Surrogate-model predictions

## cubic LaMg3 (110)/cubic Li (110) junction
surrogate r2SCAN+rVV10 results
ideal work of separation: 1.28 J m⁻²

## tetragonal MnIr (112)/cubic Fe4N (110) junction
surrogate r2SCAN+rVV10 results
ideal work of separation: 5.24 J m⁻²